Neural-network predictions for real and hypothetical materials (not simulated directly)

La3InS6 (space group R3), S on In's site; ML-DFT-HSE06 (remark: further charges may be stable); transition level above valence band (0/-1) 1.1 eV
monoclinic K3BAs2 (space group C2/c, No. 15), Sn substituting for As; ML-DFT-HSE06 (remark: further charges may be stable); transition level above valence band (0/-1) 1.2 eV
cubic ordered Ga0.25Al0.75Sb (space group P-43m, No. 215), Pt substituting for Ga; ML-DFT-HSE06 (remark: further charges may be stable); transition level above valence band (0/-1) 0.5 eV
monoclinic hafnia (space group P2_1/c, No. 14), W substituting for O; ML-DD-RSH-CAM (remark: further charges may be stable); transition level above valence band (0/-1) 5.0 eV
RbBaSb (space group P63/mmc), Sb vacancy; ML-r2SCAN+rVV10 with HSE06 band edges (remark: further charges may be stable); transition level above valence band (0/-1) 1.5 eV
monoclinic Cd2SO6H2 (space group C2/c, No. 15), Li substituting for Cd; ML-DD-RSH-CAM (remark: further charges may be stable); transition level above valence band (0/-1) 2.7 eV
orthorhombic Ag2SrGeS4 (space group I222, No. 23), Al substituting for Ge; ML-r2SCAN with HSE06 band edges (remark: further charges may be stable); transition level above valence band (0/-1) 0.0 eV
triclinic RhAu3O6 (space group P-1, No. 2), P substituting for O; ML-r2SCAN with HSE06 band edges (remark: further charges may be stable); transition level above valence band (0/-1) 1.0 eV